Compound  Symmetry  System  Theory  Remark  Result
Pb(001) on W5Si3(101) (W5Si3 structure)  -  -  ML-r2SCAN+rVV10  this method failed a lab check  work of separation 1.76 J/m^2
W72N28 glass (2.796 g/cc)  -  -  ML-r2SCAN+rVV10  a learned potential made the glass  ΔEf 0.30 eV/atom
Ag2CuMgF6 (021) surface  P21/c  -  ML-DFT-r2SCAN  -  ionization potential 6.32 eV
Y3Nb2N6  I4/mmm  (103) surface  an ML model of the study of adsorption in HSE06+D4 (starting from r2SCAN's structures)  -  E_ads(O) from HSE06+D4 -2.63 eV
Co4Ni3Pt  Pmma  -  ML-DFT-r2SCAN  -  elastic shear modulus 95 GPa
Mg(AsF6)2  P-1  -  ML-r2SCAN+rVV10  -  elastic shear modulus 20.2 GPa
WNiRu (120) surface  Pmn21  -  ML-DFT-r2SCAN  -  work function Φ 4.82 eV
LiHgAl3Si3O12  P63  -  ML-DFT-r2SCAN  -  elastic shear modulus 43.1 GPa
Ca3La4O9  P21/m  -  ML-r2SCAN+rVV10  -  bulk modulus K 107 GPa
SrY2S4  Pnma  promethium dopant on an yttrium site, at the defect's most favorable μ limit  ML-r2SCAN with HSE06 band edges  further charges may be stable  energy of defect formation with the Fermi level at the gap centre 0.06 eV
P63/mmc Cr2AlC(0001) on I4/mmm TaNi2(110)  -  -  ML-r2SCAN+rVV10  this method failed a lab check  work of separation 5.26 J/m^2
Ba2GeO4  Pnma  Al on Ge's site  ML-DFT-HSE06  further charges may be stable  acceptor level (0/-) above Ev 1.20 eV
monolayer InSe on Zn(0001)  -  -  ML-r2SCAN+rVV10  -  unrelaxed W_sep 0.35 J/m^2
amorphous W52Y13P17Al18  -  -  ML-DFT-r2SCAN  a learned potential made the glass; the modulus is about 15% above a fully relaxed glass's  Young modulus 158 GPa
Sn (101)–phosphorene monolayer interface  -  -  ML-r2SCAN+rVV10  -  unrelaxed W_sep 0.45 J/m^2
β-Ga2O3/β-Al0.5In0.5GaO3 on β-Al0.75Ga1.25O3(−201)  -  -  an ML model of a dielectric-dependent hybrid with spin–orbit coupling  this method failed a lab check  barrier height for electrons going from β-Ga2O3 to β-Al0.5In0.5GaO3 0.03 eV
Ba2RuO(PO4)2  C2/c  -  ML-r2SCAN+U  -  elastic shear modulus 30.3 GPa
hexagonal InGaO3 (11-20)/Co2O3 (100) [C2/m] heterojunction  -  -  ML-r2SCAN+rVV10 with HSE06 band edges  -  barrier height for holes going from InGaO3 to Co2O3 -0.74 eV
Mg2RhPt9  P4/mmm  -  ML-DFT-r2SCAN  -  estimated band-gap energy 0.00 eV
V6Mo2Mn  C2/m  -  ML-DFT-r2SCAN  -  E_form -0.06 eV/atom
C-type Sm2O3  -  -  ML-DFT-r2SCAN  -  isotopically pure average lattice thermal conductivity at room temperature (r2SCAN, BTE) 10.6 W/m·K
P4/nmm ThOS(001) on C2/c Y2SiO5(11-1)  -  -  ML-r2SCAN+rVV10  this method failed a lab check  work of separation 0.88 J/m^2
Cs4Y9In3GeS22  P42  -  ML-DFT-r2SCAN  -  average linear thermal expansion coefficient at room temperature 13.0 ppm/K
RbUCl6  R-3m  -  ML-DFT-HSE06  -  estimated band-gap energy 3.40 eV